ML-r²SCAN+rVV10 gives monoclinic C14H17ClY2 (P21) a formation energy of -0.27 eV atom⁻¹.
ML-DFT (r2SCAN) gives monoclinic Mo2MnSi6 (P2) a formation energy of -0.33 eV atom⁻¹.
ML-DFT (r2SCAN) gives Cu6Zn5Si (Cmmm) a formation energy of -0.07 eV atom⁻¹.
ML-DFT (r2SCAN) predicts that YNi2In4 (P4/mmm) has a formation energy of -0.39 eV atom⁻¹.
ML-DFT (r2SCAN) predicts that Rb2LiScH6 (Fm-3m) has a formation energy of -0.39 eV atom⁻¹.
ML-DFT (r2SCAN) gives monoclinic SrBa(O2)2 (C2) a formation energy of -2.09 eV atom⁻¹.
ML-DFT (r2SCAN) gives Mn2P9B36Te (Cm) a formation energy of -0.18 eV atom⁻¹.
ML-r²SCAN+U predicts that monoclinic NaMnVF7 (Cc) has a formation energy of -3.06 eV atom⁻¹.
ML-DFT (r2SCAN) predicts that monoclinic NaCu2VO4 (C2/c) has a formation energy of -1.70 eV atom⁻¹.
ML-DFT (r2SCAN) predicts that orthorhombic Zr16Au17In15 (Fmm2) has a formation energy of -0.56 eV atom⁻¹.
ML-DFT (r2SCAN) predicts that cubic Sb2Cu12Ga7 (Im-3m) has a formation energy of -0.01 eV atom⁻¹.
ML-HSE06+D3 gives rhombohedral BiInSe2 (R3m) a formation energy of -0.39 eV atom⁻¹.
ML-DFT (r2SCAN) predicts that LuAu5Zn6 (Immm) has a formation energy of -0.33 eV atom⁻¹.
ML-DFT (r2SCAN) predicts that In3AsS3 (R3m) has a formation energy of -0.59 eV atom⁻¹.
ML-DFT (r2SCAN) predicts that Ti3O (P321) has a formation energy of -1.51 eV atom⁻¹.
ML-r²SCAN+rVV10 predicts that tetragonal Ba4SbO4Cl2 (I4/mmm) has a formation energy of -2.70 eV atom⁻¹.